Estimates for ideal, clean interfaces

* SrZn$_{2}$P$_{2}$(0001) [P$\bar{3}$m1] on CsF(100) [Fm$\bar{3}$m]: ML-predicted r²SCAN+rVV10 separation work 0.39 J m⁻²
* Y$_{4}$C$_{5}$(100) [Pbam] on VIr$_{3}$(100) [Pm$\bar{3}$m]: ML-predicted r²SCAN+rVV10 separation work 2.88 J m⁻²
* TiRe(100) [Pm$\bar{3}$m] on K$_{2}$O(111) [Fm$\bar{3}$m]: ML-predicted r²SCAN+rVV10 (remark: this method failed a lab check: work of separation) separation work 0.69 J m⁻²
* Nb$_{3}$Au(100) [Pm$\bar{3}$n] on AlTi$_{4}$N$_{3}$(0001) [P6$_{3}$/mmc]: ML-predicted r²SCAN+rVV10 separation work 4.68 J m⁻²
* Pm(0001) [P6$_{3}$/mmc] on Ge(110) [Fd$\bar{3}$m]: ML-predicted r²SCAN+rVV10 (remark: this method failed a lab check: work of separation) separation work 2.64 J m⁻²
* Na(110) [Im$\bar{3}$m] on ZnS(10$\bar{1}$0) [P6$_{3}$mc] [4H polytype]: ML-predicted r²SCAN+rVV10 (remark: this method failed a lab check: work of separation) separation work 0.81 J m⁻²
* Pmmn Ag3Sn(001) on Pm-3m MgPd(100): ML-predicted r²SCAN+rVV10 separation work 2.63 J m⁻²
* Cs$_{2}$P$_{3}$(001) [Fmmm] on BAsO$_{4}$(100) [I$\bar{4}$]: ML-predicted r²SCAN+rVV10 separation work 0.62 J m⁻²
* scheelite-type HfGeO$_{4}$(112)–Cu$_{3}$Au(111) interface: ML-predicted r²SCAN+rVV10 (remark: this method failed a lab check: a work of adhesion's change between two substrates) ideal work of separation (W$_{sep}$) 1.54 J m⁻²
* Ir$_{3}$Ge$_{7}$(110) [Im$\bar{3}$m] on Ba$_{2}$SnO$_{4}$(001) [I4/mmm]: ML-predicted r²SCAN+rVV10 (remark: this method failed a lab check: work of separation) separation work 0.96 J m⁻²
* Fd-3m TiW(100) [bcc (100)] on Pm-3m TiTc(110): ML-predicted r²SCAN+rVV10 separation work 4.58 J m⁻²
* P213 ZrOS(100) on F-43m AlP(111)A: ML-predicted r²SCAN+rVV10 separation work 1.74 J m⁻²